Properties predicted by machine learning for possibly hypothetical materials (not calculations)

We ran ML-r2SCAN+rVV10 with HSE06 band edges on a film of LiI(100) on InP(111)B and found that its VBO (LiI relative to InP) is -1.2 eV.